Task: estimate the ML-r²SCAN+rVV10 with HSE06 band edges result for SnSe2 monolayer supported on Sn(100) (remark: this method failed a lab check).
Answer: n-SBH 0.06 eV

Task: estimate the ML-r²SCAN with HSE06 band edges result for interstitial F in F6GaRh (R-3, No. 148) (remark: further charges may be stable).
Answer: (0/-1) defect level above the top of the valence band 2.37 eV

Q: What does ML-r²SCAN give for B2Mn5Y(103) (Immm, No. 71)?
A: The r2SCAN-calculated adsorption energy E_ads for CH3 is -0.14 eV.

Task: estimate the ML-r²SCAN result for CrOSc2(0001) (R-3m, No. 166).
Answer: surface energy γ 1.46 J/m²

Q: What does ML-HSE give for Au3Cu3Ge6P12Sn4 (R3m, No. 160)?
A: The formation energy from the elements is -0.11 eV atom⁻¹.

Task: estimate the ML-r²SCAN result for GaPt3Sr2 (Pmm2, No. 25).
Answer: formation energy from the elements -0.92 eV atom⁻¹

Task: estimate the ML-r²SCAN result for Ca3N11O18P6Pr3 (R3, No. 146).
Answer: conduction-band effective mass 7.0 m_0

Task: estimate the ML-r²SCAN result for ErGa2(10-12) (P6/mmm, No. 191).
Answer: work function 3.79 eV

Q: What does ML-HSE give for Co2In6MnSe11 (P2_1/m, No. 11)?
A: The predicted band gap is 1.10 eV.

Task: estimate the ML-r²SCAN result for Fe5Nb2Zr (P6_3mc, No. 186).
Answer: formation energy from the elements -0.04 eV atom⁻¹

Q: What does ML-RPBE give for GeTe4Ti(11-1) (P2/m, No. 10)?
A: The E_ads(O) from RPBE is 0.67 eV.

Q: What does ML-r²SCAN+rVV10 with HSE06 band edges give for β-YSF(0001) on rhombohedral InSe(0001)?
A: The barrier height for holes going from YSF to InSe is -0.95 eV.

Task: estimate the ML-r²SCAN+rVV10 result for SnS monolayer supported on Sb(0001).
Answer: ideal work of separation (unrelaxed) 0.35 J/m²

Task: estimate the ML-r²SCAN with HSE06 band edges result for ReB2 on InAlAs2(001) (remark: this method failed a lab check).
Answer: n-SBH 0.53 eV

Task: estimate the ML-r²SCAN+rVV10 result for Hf3NZn (Pm-3m, No. 221).
Answer: predicted band gap 0.00 eV

Q: What does ML-r²SCAN give for AlFe2Os (P4_2/nbc, No. 133)?
A: The formation energy from the elements is -0.16 eV atom⁻¹.